## Ca3 H15 K2 Rb7 (No. 160)
ML-r²SCAN+SOC results
conduction-band spin splitting Δ<sub>c</sub>: 0 meV

## C<sub>9</sub>H<sub>20</sub>Cl<sub>2</sub>N<sub>2</sub>O<sub>5</sub>Ir (No. 2)
ML-r²SCAN+SOC results
conduction-band spin splitting Δ<sub>c</sub>: 0 meV

## C1 Cl3 F6 Mn1 P1 (No. 7)
ML-r²SCAN+SOC results
conduction-band spin splitting Δ<sub>c</sub>: 0 meV

## As2 C4 F18 Hg1 N2 (No. 14)
ML-r²SCAN+SOC results
conduction-band spin splitting Δ<sub>c</sub>: 0 meV

## K2 Nb1 Se4 Tl1 (No. 42)
ML-r²SCAN+SOC results
conduction-band spin splitting Δ<sub>c</sub>: 2 meV

## Ba1 F8 Pb2 Sr1 (No. 123)
ML-r²SCAN+SOC results
conduction-band spin splitting Δ<sub>c</sub>: 0 meV

## GaPaS4 (C2/m)
ML-r²SCAN+SOC results
conduction-band spin splitting Δ<sub>c</sub>: 0 meV

## CaGa2I4 (C2/m)
ML-r²SCAN+SOC results
conduction-band spin splitting Δ<sub>c</sub>: 0 meV

## K1 O11 P2 Rb1 Ta2 (No. 2)
ML-r²SCAN+SOC results
conduction-band spin splitting Δ<sub>c</sub>: 0 meV

## C4H3CuI2Ba2 (P21/c)
ML-r²SCAN+SOC results
conduction-band spin splitting Δ<sub>c</sub>: 0 meV

## Ge1 S1 Se1 (No. 156)
ML-r²SCAN+SOC results
conduction-band spin splitting Δ<sub>c</sub>: 1 meV

## Cs3AcAs2O6 (P-3m1)
ML-r²SCAN+SOC results
conduction-band spin splitting Δ<sub>c</sub>: 0 meV

## Ra3Ti3O6(BO3)2 (P-62m)
ML-r²SCAN+SOC results
conduction-band spin splitting Δ<sub>c</sub>: 0 meV

## H6 Mn1 Sn2 (No. 12)
ML-r²SCAN+SOC results
conduction-band spin splitting Δ<sub>c</sub>: 0 meV

## In1 Li4 O8 Sc3 (No. 166)
ML-r²SCAN+SOC results
conduction-band spin splitting Δ<sub>c</sub>: 0 meV

## Mg2PSe2Cl7 (C2/m)
ML-r²SCAN+SOC results
conduction-band spin splitting Δ<sub>c</sub>: 0 meV

## K3 S8 Y3 Zr1 (No. 166)
ML-r²SCAN+SOC results
conduction-band spin splitting Δ<sub>c</sub>: 0 meV

## Bi1 K3 O5 Se1 Sn2 (No. 12)
ML-r²SCAN+SOC results
conduction-band spin splitting Δ<sub>c</sub>: 0 meV

## TlCu2Sc3Se6 (C2/m)
ML-r²SCAN+SOC results
conduction-band spin splitting Δ<sub>c</sub>: 0 meV

## Ge2 S6 Sn1 (No. 15)
ML-r²SCAN+SOC results
conduction-band spin splitting Δ<sub>c</sub>: 0 meV

## SrLa2O2F4 (I4/mmm)
ML-r²SCAN+SOC results
conduction-band spin splitting Δ<sub>c</sub>: 0 meV

## C<sub>8</sub>H<sub>15</sub>N<sub>3</sub>S (No. 2)
ML-r²SCAN+SOC results
conduction-band spin splitting Δ<sub>c</sub>: 0 meV

## CuBeGaSe3 (Cm)
ML-r²SCAN+SOC results
conduction-band spin splitting Δ<sub>c</sub>: 0 meV

## Be1 I4 Sr1 (No. 88)
ML-r²SCAN+SOC results
conduction-band spin splitting Δ<sub>c</sub>: 0 meV

## Cu3 Mo2 O12 Se2 (No. 10)
ML-r²SCAN+SOC results
conduction-band spin splitting Δ<sub>c</sub>: 0 meV

## Ag2 Hf1 Mg1 S4 (No. 119)
ML-r²SCAN+SOC results
conduction-band spin splitting Δ<sub>c</sub>: 0 meV

## Th2ZrTiH2N6 (P-1)
ML-r²SCAN+SOC results
conduction-band spin splitting Δ<sub>c</sub>: 0 meV

## Cu2 S4 Tl1 V1 (No. 40)
ML-r²SCAN+SOC results
conduction-band spin splitting Δ<sub>c</sub>: 58 meV

## Ca3AsP (P21/c)
ML-r²SCAN+SOC results
conduction-band spin splitting Δ<sub>c</sub>: 0 meV

## Ag3 Cl6 Pb2 Si3 (No. 33)
ML-r²SCAN+SOC results
conduction-band spin splitting Δ<sub>c</sub>: 29 meV

## K2SiOSe2 (C2/m)
ML-r²SCAN+SOC results
conduction-band spin splitting Δ<sub>c</sub>: 0 meV

## Bi1 Cs1 O2 (No. 15)
ML-r²SCAN+SOC results
conduction-band spin splitting Δ<sub>c</sub>: 0 meV